These calculated values have been blurred a little, so none is exact

Task: estimate the approximate HSE06 result for a nearest-neighbor pair of interstitial H and Ti in place of one Al atom in alpha-Al2O3 (space group R-3c).
Answer: energy of the -1/-2 transition above the valence band top 6.89 eV

Q: What does approximate HSE06 give for a complex of a Te_Si substitution and a V_Si vacancy in diamond cubic Si (space group Fd-3m)?
A: The transition level above valence band (+1/0) is 0.33 eV.

Q: What does approximate HSE06 give for N substituting for O with a vacant O site as its nearest neighbour in ferroelectric orthorhombic HfO2 (remark: N_O–v_O(+6) may not be converged; N_O–v_O(+5) may not be converged; a level of N_O–v_O may be missing)?
A: The +6/+5 level relative to the VBM is 0.46 eV.

Q: What does approximate HSE06 give for the nearest-neighbour pair of the Ge-on-Si substitution and the C-on-Si substitution in β-Si3N4 (space group P63/m)?
A: The ε(+1/0) − E_V is 0.21 eV.

Task: estimate the approximate HSE06 result for the Re-on-Mo substitution as a nearest neighbour of a vacant Mo site in 2H-MoS2 (remark: Re_Mo–v_Mo(-3) may not be converged; at or just beyond a band edge in HSE06).
Answer: ε(-2/-3) referenced to the valence band edge 1.42 eV

Q: What does approximate HSE06 give for a vacancy of Si next to interstitial Li in alpha-quartz SiO2 (space group P3221) (remark: the atom fills the vacancy; v_Si–Li_i(-3) may not be converged)?
A: The thermodynamic charge transition level (-2/-3) from the valence band is 4.81 eV.

Q: What does approximate HSE06 give for Be on Ga's site next to a vacancy of Ga in β-Ga2O3 (remark: Be_Ga–v_Ga(-4) may not be converged; Be_Ga–v_Ga can rearrange into a lower defect)?
A: The thermodynamic charge transition level (-3/-4) from the valence band is 2.43 eV.

Q: What does approximate HSE06 give for Al on Si's site next to B on Si's site in 3C-SiC?
A: The location of ε(-1/-2) above the valence band edge is 1.56 eV.

Q: What does approximate HSE06 give for the nearest-neighbour configuration of substitutional Mg on the Hf site and Ti at a site normally held by Hf in HfZrO4 (space group Pc) (an ordered alloy)?
A: The ε(0/-2) above the valence band maximum is 0.53 eV.

Task: estimate the approximate HSE06 result for a nearest-neighbor pair of a Hf_Zr substitution and carbon substituting for oxygen in monoclinic ZrO2 (space group P21/c).
Answer: transition level above valence band (+1/-2) 3.09 eV

Q: What does approximate HSE06 give for the N_O-Zn_Ga complex in InGaZnO4 (space group P2/m) (an ordered alloy)?
A: The transition level above valence band (-1/-2) is 2.59 eV.

Q: What does approximate HSE06 give for the nearest-neighbour configuration of substitutional Al on the Ga site and the C_Ga substitutional defect in wurtzite GaN (space group P63mc)?
A: The +2/+1 thermodynamic level (from VBM) is 0.15 eV.

Q: What does approximate HSE06 give for a vacancy on the O site beside a Ga_Ti substitution in rutile TiO2 (remark: sensitive to the host's soft mode)?
A: The transition level above valence band (+1/0) is 3.19 eV.

Q: What does approximate HSE06 give for a Sn vacancy beside Ta replacing a Sn atom in rutile SnO2 (remark: Ta_Sn–v_Sn(+2) can rearrange into a lower defect; the host may rearrange around Ta_Sn–v_Sn(+2); a lower state of Ta_Sn–v_Sn(+2) may be missing; Ta_Sn–v_Sn(+1) can rearrange into a lower defect; the host may rearrange around Ta_Sn–v_Sn(+1); Ta_Sn–v_Sn can rearrange into a lower defect)?
A: The E(+2/+1) − E_VBM is 1.04 eV.

Q: What does approximate HSE06 give for interstitial H and one N atom in place of a host As atom on neighbouring sites in zinc-blende GaAs (space group F-43m) (remark: the host may rearrange around N_As–H_i(-1))?
A: The transition level above valence band (0/-1) is 1.07 eV.

Q: What does approximate HSE06 give for Zr substituting for Y directly beside the Zr_Y substitutional defect in bixbyite Y2O3?
A: The transition level above valence band (+2/0) is 4.63 eV.

Task: estimate the approximate HSE06 result for Si replacing a B atom paired with Si on the B site in c-BN.
Answer: +1/0 charge-state transition energy above the VBM 4.89 eV